ML-r²SCAN gives Hf3Lu on amorphous SiO2 (remark: a learned potential made the glass) an unrelaxed W<sub>sep</sub> of 3.29 J/m^2. ML-r²SCAN predicts that a neutral Se vacancy (V<sub>Se</sub>) in MnRhTiSe<sub>4</sub> (Cm, #8) (Se-rich) has a defect formation energy of 2.14 eV. ML-r²SCAN+rVV10 gives melt-quenched amorphous As<sub>0.08</sub>Sb<sub>0.54</sub>Se<sub>0.38</sub> (remark: a learned potential made the glass) a formation energy per atom of -0.05 eV per atom. ML-HSE gives Na<sub>2</sub>Pd(SO<sub>4</sub>)<sub>2</sub>·2H<sub>2</sub>O (P2<sub>1</sub>/c, #14) a predicted bandgap of 3.93 eV. ML-r²SCAN+rVV10 predicts that Pb<sub>4</sub>SnS<sub>5</sub> (I4/mmm, #139) has a bulk modulus B of 60 GPa. ML-r²SCAN gives a (110) slab of LaMoN<sub>3</sub> (C2/c, #15) (from the bulk band edges) an ionisation energy of 5.39 eV. ML-r²SCAN with HSE06 band edges predicts that Nb at the Mo position (Nb<sub>Mo</sub>) in MgMoO<sub>4</sub> (C2/m, #12) (remark: further charges may be stable) has a (0/-1) level relative to the valence band maximum of 1.72 eV. ML-r²SCAN predicts that melt-quenched amorphous Zn<sub>0.61</sub>P<sub>0.28</sub>W<sub>0.11</sub>O<sub>1.64</sub> (remark: a learned potential made the glass) has a static dielectric constant of 9.6. ML-r²SCAN+rVV10 with HSE06 band edges predicts that monolayer α-In2Se3 (tetrahedral In down) on Ga(010) (remark: this method failed a lab check) has a Φ<sub>Bn</sub> of 0.32 eV. ML-r²SCAN gives La<sub>2</sub>CuAlSe<sub>5</sub> (Cmc2<sub>1</sub>, #36) (remark: without LO-TO splitting) a maximum zone-center phonon frequency (no LO-TO splitting) of 363 cm-1. ML-r²SCAN predicts that Lu<sub>3</sub>ZnO (Pm-3m, #221) has a predicted bandgap of 0.00 eV. ML-r²SCAN gives a pentavanadium trisilicide/gallium nitride (0001) Schottky junction a specific interfacial energy of 2.19 J/m^2. ML-r²SCAN with HSE06 band edges gives Ni at the Ge position (Ni<sub>Ge</sub>) in Ag<sub>2</sub>MgGeS<sub>4</sub> (I-4, #82) (growth conditions giving the lowest defect formation energy) (remark: further charges may be stable) a formation energy for E<sub>F</sub> in the middle of the band gap of 1.45 eV. ML-r²SCAN predicts that a Nb<sub>3</sub>Pt/gallium nitride (10-10) Schottky junction has a specific interfacial energy of 1.31 J/m^2. ML-HSE06 + SOC gives the Al<sub>0.375</sub>In<sub>0.625</sub>As/Mg<sub>0.3125</sub>Zn<sub>0.6875</sub>Te interface, coherently strained to (001)-oriented In<sub>0.9375</sub>Al<sub>0.0625</sub>As<sub>0.4375</sub>Sb<sub>0.5625</sub> (remark: this method failed a lab check) a conduction-band offset (second layer minus the first layer) of 1.18 eV. ML-r²SCAN predicts that Li in the Al matrix (T = 450 K) has a GB segregation free energy of -0.23 eV. ML-r²SCAN gives Y2ScNiO6 (P21/c) an average linear thermal expansivity at room temperature of 8.1 ×10⁻⁶ K⁻¹. ML-r²SCAN predicts that a (170) slab of WNiB (Cmcm, #63) has an electron work function of 5.00 eV. ML-r²SCAN+rVV10 with HSE06 band edges predicts that Pb-terminated tetragonal perovskite-type lead titanate (100) covered by nickel monoaluminide (110) has a Φ<sub>Bn</sub> of 1.00 eV. ML-r²SCAN+rVV10 predicts that a (10-12) slab of Ti<sub>2</sub>PBr<sub>2</sub> (P-3m1, #164) has an E<sub>surf</sub> of 0.39 J/m^2. ML-r²SCAN gives largely disordered Al3Hf on amorphous HfSiO4 with 2 O/nm² between them (remark: a learned potential made the glass; this method failed a lab check) an effective metal work function of 3.87 eV. ML-r²SCAN gives MgGa<sub>2</sub>O<sub>4</sub> (Fd-3m, #227) (remark: without LO-TO splitting) a maximum zone-center phonon frequency (no LO-TO splitting) of 699 cm-1. ML-r²SCAN+rVV10 predicts that Rb<sub>2</sub>KYCl<sub>6</sub> (P2<sub>1</sub>/c, #14) has an electron effective mass of 4.5 mₑ. ML-HSE06 + SOC predicts that the Al<sub>0.875</sub>Ga<sub>0.125</sub>As<sub>0.1875</sub>P<sub>0.8125</sub>/AlSb<sub>0.0625</sub>P<sub>0.9375</sub> interface, coherently strained to (001)-oriented GaAs<sub>0.1875</sub>P<sub>0.8125</sub> (remark: this method failed a lab check) has a conduction-band offset (second layer minus the first layer) of -0.13 eV. ML-r²SCAN predicts that LaRh<sub>2</sub>Pt (P1, #1) has an average linear thermal expansivity at room temperature of 9.2 ×10⁻⁶ K⁻¹. ML-r²SCAN predicts that Sr<sub>4</sub>Te<sub>3</sub>S (R3m, #160) has a lattice contribution to the thermal conductivity at room temperature (directional average, single isotope per element, r2SCAN + BTE) of 1.54 W m⁻¹ K⁻¹. ML-r²SCAN predicts that Rb<sub>3</sub>AlCo<sub>2</sub>O<sub>6</sub> (Pna2<sub>1</sub>, #33) has an ε<sub>s</sub> of 10.4. ML-r²SCAN predicts that a palladium monotelluride/aluminum phosphide (110) Schottky junction has a specific interfacial energy of 0.69 J/m^2. ML-r²SCAN gives melt-quenched amorphous Ge<sub>0.42</sub>Ta<sub>0.32</sub>Si<sub>0.17</sub>La<sub>0.09</sub>O<sub>2.115</sub> (remark: a learned potential made the glass) a static dielectric constant of 10.1. ML-r²SCAN gives the (01-11) surface of NiCu2 (P-3m1) an electron work function of 4.85 eV. ML-r²SCAN+rVV10 gives KInAs (Immm, #71) a shear modulus μ of 13.6 GPa. ML-r²SCAN gives Be at the B position (Be<sub>B</sub>) in BN (P6<sub>3</sub>/mmc, #194) (remark: further charges may be stable) a (0/-1) level relative to the valence band maximum of 0.94 eV.